{"compound": "F4̄3m SiC(110) on I4₁/amd ThSiO₄(110)", "method": "ML-r2SCAN+rVV10 with HSE06 band edges", "valence offset (film less substrate) [eV]": 3.03}
{"compound": "cubic GeO₂", "space_group": "#218", "system": "Hᵢ defect", "method": "ML-r2SCAN with HSE06 band edges", "remark": "further charges may be stable", "transition level above valence band (+1/0) [eV]": 4.44}
{"compound": "amorphous BAlCaOx (B:Al:Ca = 70:15:15)", "method": "ML-r2SCAN+rVV10", "remark": "a learned potential made the glass", "density [g/cm³]": 2.34}
{"compound": "proustite Ag₃AsS₃", "method": "ML-r2SCAN and r2SCAN+rVV10", "electronic permittivity": 7.66}
{"compound": "rhombohedral Tl₂U₂SbSe₆", "space_group": "#160", "method": "ML-r2SCAN+rVV10", "estimated band gap [eV]": 0.19}
{"compound": "tetragonal PuCo₂Ge₂(103) slab", "space_group": "#139", "method": "an ML model of the study of adsorption in HSE06 (starting from r2SCAN+rVV10's structures)", "adsorption energy of CO by HSE06 [eV]": -1.63}
{"compound": "orthorhombic SrAg₃Se₃", "space_group": "#38", "method": "ML-r2SCAN+rVV10", "formation energy [eV per atom]": -0.69}
{"compound": "In3Ga2F9", "space_group": "R-3c", "method": "ML-r2SCAN", "mean electron effective mass [electron masses]": 0.77}
{"compound": "amorphous SiO₂/HfO₂ interface modified by an oxide layer of 50 at.% Be and 50 at.% Pa on a cation basis", "method": "ML-r2SCAN", "remark": "a learned potential made the glass; this method failed a lab check; the HfO2 is largely crystalline", "threshold shift [V]": -0.064}
{"compound": "Hf2IrGa", "space_group": "Fm-3m", "system": "(110) surface", "method": "ML-RPBE", "adsorption energy of S by RPBE [eV]": -2.67}
{"compound": "Zr6Ga2Co3B2", "space_group": "P-3m1", "method": "ML-r2SCAN+rVV10", "formation energy [eV per atom]": -0.47}
{"compound": "tetragonal TiNb₃SiS₄", "space_group": "#140", "method": "ML-r2SCAN+rVV10", "bulk modulus [GPa]": 44.3}